* a-B16Mg13.1Si7.6Ca5.5O57.8: ML-r²SCAN+rVV10 (remark: a learned potential made the glass) formation energy -2.89 eV/atom
* MoCoP metallic glass (atomic ratio Mo:Co:P = 71:19:10): ML-DFT (r2SCAN) (remark: a learned potential made the glass) formation energy 0.13 eV/atom
* a-Y15.7Ta14.7Si3O66.5: ML-r²SCAN+rVV10 (remark: a learned potential made the glass) formation energy -3.43 eV/atom
* a-Sr16.7Hf14Si8.2O61.1: ML-r²SCAN+rVV10 (remark: a learned potential made the glass) formation energy -3.43 eV/atom